README: all listed values are machine-learned estimates of what the stated method would give and should not be cited as calculations or measurements. Some random noise has been added.

In the case of the Sn(100)/B-ended aluminium diboride-type ScB2(0001) interface after the addition of 1.08 ML of Zr (remark: this method has passed no lab check, and failed one on pairs that react), the relaxed work of separation from ML-r2SCAN+rVV10 is 3.2 J/m2.
Entry for one Ag atom in an interstitial position at the WSi2/Ge(110) interface (remark: an idealized interface): ML-r2SCAN best-site segregation energy (interface minus semiconductor interior) = -1.9 eV.
ML-r2SCAN puts the segregation energy (final minus initial energy as the dopant leaves the semiconductor interior for the best interface site) for Ta at an interstitial site at the interface of LaRh2 on Ge(110) (remark: an idealized interface) at -2.6 eV.
The entry for interstitial Pd and F substituting for S on neighbouring sites in MoS2 (P63/mmc) records the ML-HSE06 neutral complex binding energy as 0.8 eV.
System: the In(101)/ZrO2(111) (baddeleyite structure) stack with 1/2 ML of O between the layers (remark: not checked against measurements); functional: ML-r2SCAN; film-substrate work of separation (including relaxation, with the impurity remaining on the surface where it is more stable): 1.1 J/m2.
Estimated work of separation (relaxed, with the impurity staying on whichever surface gives the lower energy) for an overlayer of Cd(0001) on ZrO2(111) (baddeleyite structure) with B at 1 monolayer coverage at the buried interface (remark: not checked against measurements) (ML-r2SCAN): 0.45 J/m2.
With exchange and correlation described by ML-HSE06, the binding energy (neutral pair relative to its separate neutral parts, positive if bound) for a single Ru interstitial and Sb substituting for Ce in adjacent positions in the fluorite CeO2 lattice is 2.6 eV.
For the relaxed work of separation (impurity left on the energetically preferred surface) for NiAl(110) on YOF(0001) (rhombohedral oxyfluoride structure) with Cr at a dose of 4.0e14 cm^-2 between them (remark: not checked against measurements), the ML-r2SCAN value is about 0.55 J/m2.
The ML-HSE06 data give the neutral-pair binding energy for TiO2 (P42/mnm) containing the Nb_i defect and the Cl_O substitutional defect as nearest neighbours as -1.19 eV.
System: the Ir(111)/VN(001) (rock salt structure) stack with 9.8 Mn atoms per square nanometre between the layers (remark: not checked against measurements); functional: ML-r2SCAN; relaxed film-substrate work of separation: about 3.4 J/m².
Applied to one H atom in an interstitial position at an interface site in the ZrGe2/Si(001) stack (remark: an idealized interface), ML-r2SCAN gives the best-site segregation energy as about -1.2 eV.
In the ML-HSE06 description of the Ca-on-Ge substitution directly beside substitutional Hf on the Si site in SiGe, the binding energy (drop in energy from two distant neutral defects to one neutral pair) is 2.5 eV.
